Surrogate-model predictions

compound	symmetry	case	method	remark	result
4H-carborundum	-	nearest-neighbor O<sub>C</sub>–Ni<sub>i</sub> pair	ML-predicted HSE06	-	complex binding energy (energy released on pairing) for O<sub>C</sub><sup>•</sup> + Ni<sub>i</sub><sup>×</sup> ⇌ (O<sub>C</sub>–Ni<sub>i</sub>)<sup>•</sup> 1.21 eV
α-quartz silicon(IV) oxide	-	nearest-neighbor Hf<sub>Si</sub>–C<sub>i</sub> pair	surrogate HSE06	-	complex binding energy (energy released on pairing) for Hf<sub>Si</sub><sup>×</sup> + C<sub>i</sub><sup>•</sup> ⇌ (Hf<sub>Si</sub>–C<sub>i</sub>)<sup>•</sup> 0.47 eV
monoclinic InGaZnO<sub>4</sub> (indium gallium zinc oxide)	P2/m, #10	nearest-neighbor Na<sub>Zn</sub>–Zr<sub>Ga</sub> pair, modeled as an ordered alloy	ML-estimated HSE06	-	complex binding energy (energy released on pairing) for Na<sub>Zn</sub><sup>×</sup> + Zr<sub>Ga</sub><sup>•</sup> ⇌ (Na<sub>Zn</sub>–Zr<sub>Ga</sub>)<sup>•</sup> 0.19 eV
ferroelectric orthorhombic hafnium(IV) oxide	-	nearest-neighbor Cu<sub>Hf</sub>–Hf<sub>O</sub> pair	estimated HSE06	shallow levels aren't counted	(-1/-2) level relative to the valence band maximum 4.49 eV
bixbyite scandium sesquioxide	-	nearest-neighbor In<sub>Sc</sub>–N<sub>O</sub> pair	surrogate HSE06	-	complex binding energy (energy released on pairing) for Fermi level at the conduction band minimum -0.27 eV
wurtzite ZnO	P63mc	As on O's site next to K on Zn's site	ML-HSE06	-	complex binding energy (energy released on pairing) for Fermi level at the valence band maximum 3.97 eV
Si (elemental silicon)	-	nearest-neighbor Pd<sub>Si</sub>–Co<sub>i</sub> pair	ML-predicted HSE06	-	complex binding energy (energy released on pairing) for Pd<sub>Si</sub>′ + Co<sub>i</sub><sup>•</sup> ⇌ (Pd<sub>Si</sub>–Co<sub>i</sub>)<sup>×</sup> 0.97 eV
m-zirconium(IV) oxide	-	nearest-neighbor Lu<sub>Zr</sub>–W<sub>Zr</sub> pair	ML-HSE06	-	complex binding energy (energy released on pairing) for Fermi level at the host's own trapped hole's level 0.11 eV
C	Fd-3m	Ge on C's site next to interstitial Co	ML-predicted HSE06	shallow levels aren't counted	(+1/0) level relative to the valence band maximum 3.74 eV
zircon-type ZrSiO<sub>4</sub>	I4<sub>1</sub>/amd, #141	C<sub>i</sub> migration, -2 charge state	ML-HSE06	-	migration barrier 1.39 eV
LiTaO3	R3c	In migration by the interstitial mechanism, rhombohedral, charge +3	estimated HSE06	-	migration barrier 2.36 eV
zinc-blende ZnS	F-43m, #216	V<sub>S</sub>-mediated F<sub>S</sub> diffusion, +1 charge state	estimated r2SCAN	-	migration barrier 2.48 eV
wurtzite AlN	P63mc	Ga on Al's site next to Nb on Al's site	surrogate HSE06	shallow levels aren't counted	(-1/-2) level relative to the valence band maximum 5.56 eV
sapphire (aluminum(III) oxide)	-	nearest-neighbor Li<sub>Al</sub>–Zn<sub>Al</sub> pair	ML-HSE06	-	complex binding energy (energy released on pairing) for Li<sub>Al</sub>′ + Zn<sub>Al</sub>′ ⇌ (Li<sub>Al</sub>–Zn<sub>Al</sub>)′′ -0.07 eV
Ge (germanium)	-	nearest-neighbor N<sub>Ge</sub>–Zn<sub>Ge</sub> pair	ML-estimated HSE06	-	complex binding energy (energy released on pairing) for neutral defects 1.72 eV
TiSi2	Fddd	Y migration by the vacancy mechanism, C54, on Ti's site, paired with a vacancy of Ti	surrogate r2SCAN	-	migration barrier 4.04 eV